Machine-learning estimates for possibly hypothetical materials.

At the ML-HSE06 on a learned potential's paths level, O interstitial migration in trigonal Sr$_{4}$Ta$_{2}$O$_{9}$ (P$\bar{3}$c1, #165) (ion charge: 1, path: the easiest) shows a migration energy ΔE$_{m}$ of 1.03 eV. At the ML-r2SCAN on a learned potential's paths level, Te migration by the interstitial mechanism in La8BiSbTe5 (Pbcm) (path: the easiest) shows a migration energy ΔE$_{m}$ of 0.80 eV. At the ML-r2SCAN+rVV10 on a learned potential's paths level, Ge interstitial migration in cubic germanium telluride (Fm$\bar{3}$m, #225) (ion charge: 2, path: the easiest) shows a migration energy ΔE$_{m}$ of 0.40 eV. At the ML-HSE06 on a learned potential's paths level, O migration by the vacancy mechanism in YInO3 (Pnma) (charge: -2, path: the easiest) shows a migration energy ΔE$_{m}$ of 0.45 eV. At the ML-HSE06 on a learned potential's paths level, vacancy-mediated Fr self-diffusion in triclinic FrSn$_{6}$O$_{3}$NH$_{2}$Cl$_{2}$ (P$\bar{1}$, #2) (ion charge: 1, path: the easiest) shows a migration energy ΔE$_{m}$ of 0.64 eV. According to ML-r2SCAN on a learned potential's paths, In migration by the interstitial mechanism in CrIn (P4/mmm) (path: the easiest) has a migration energy ΔE$_{m}$ of 0.21 eV. At the ML-r2SCAN on a learned potential's paths level, Mg interstitial migration in orthorhombic Pr$_{2}$MgPdO$_{6}$ (Pma2, #28) (ion charge: 2, path: the easiest) shows a migration energy ΔE$_{m}$ of 0.70 eV. According to ML-r2SCAN+U on a learned potential's paths, vacancy-mediated Na self-diffusion in triclinic Na$_{4}$FeAl$_{3}$O$_{8}$ (P1, #1) (ion charge: 3, path: the easiest) has a migration energy ΔE$_{m}$ of 0.70 eV.